## BaAgSb (Pnma)
ML-r2SCAN meta-GGA results
vib. free energy (200 K): -28.3 meV atom⁻¹

## ZnB2Se4 (Pc, no. 7)
ML-r²SCAN+rVV10 results
net magnetic moment μ: 0.000 Bohr magnetons per atom